# ML estimates for real and hypothetical materials

ML-DFT (r2SCAN) predicts that Ir3Sn2Sb (P-62m, hexagonal) has an E_f of -0.2 eV atom⁻¹.